Properties predicted by machine learning for possibly hypothetical materials (not calculations).

[ML-DD-RSH-CAM] boron thiophosphate (BPS4) (I222), S-site F (remark: further charges may be stable): transition level above valence band (0/-1) = 2.1 eV